Rough figures, taken from calculations and perturbed at random.

Applied to Fm-3m MgS(100) on P2/c InTaO4(110), approximate r2SCAN+rVV10 gives the work of separation per unit area as about 1.04 J/m^2.
The predicted work of separation per unit area for TiTc(110) (Pm-3m) covered by HfW₂(110) (Fd-3m), using approximate r2SCAN+rVV10, is about 5.40 J/m^2.
According to approximate r2SCAN+rVV10, the interface separation energy for Cr(110)/Ti-terminated TiB₂(0001) (aluminium diboride type) equals 4.45 J/m^2.
Estimated interface separation energy for Fe(110)/Ta-terminated TaN(10−11) (tungsten carbide structure) (approximate r2SCAN+rVV10): 4.3 J/m^2.
Applied to SrMg₂N₂(0001) (P-3m1) covered by VB₂(10-11) (P6/mmm) (remark: this method failed a lab check: work of separation), approximate r2SCAN+rVV10 gives the work of separation per unit area as about 1.42 J/m^2.
Note that the approximate r2SCAN+rVV10 work of separation per unit area for LaRhO₃(001) (Pnma) covered by Ti₃AlN(110) (Pm-3m) (remark: this method failed a lab check: work of separation) is 5.03 J/m^2.
Note on W(110)/Sc-terminated ScB₂(0001) (aluminium diboride type): interface separation energy with approximate r2SCAN+rVV10 is 4.28 J/m^2.
For the work of separation per unit area for I-43m Pd16S7(110) on P63/mmc Ti2AlC(0001), the approximate r2SCAN+rVV10 value is about 5.0 J/m^2.
Approximate r2SCAN+rVV10 puts the work of separation per unit area for CoGa₃(111) (P4₂/mnm) covered by Zr(0001) (P6₃/mmc) at 3.20 J/m^2.
The approximate r2SCAN+rVV10 number for the interface separation energy of Sn(100)/Mo₂C(101) (ζ-Fe2N type) is about 2.08 J/m^2.
The short answer is that the approximate r2SCAN+rVV10 work of separation per unit area for P63/mmc Ru(0001) on Fm-3m TaC(100) is about 3.39 J/m^2.
Result for GeTe(11-20) (R3m) covered by Co(110) (Fm-3m) (remark: this method failed a lab check: work of separation), approximate r2SCAN+rVV10 level, work of separation per unit area: about 2.37 J/m^2.
Q: What is the approximate r2SCAN+rVV10 work of separation per unit area for CaMg₂Bi₂(0001) (P-3m1) covered by CaMg₂N₂(0001) (P-3m1)? A: about 0.77 J/m^2.
For K₂SiF₆(110) (Fm-3m) covered by Pr₂O₃(110) (Ia-3), the approximate r2SCAN+rVV10 work of separation per unit area is about 0.6 J/m^2.
For a system consisting of InI(001) (Cmcm) covered by BaPd(010) (Cmcm) (remark: this method failed a lab check: work of separation), the approximate r2SCAN+rVV10 work of separation per unit area is about 1.1 J/m^2.
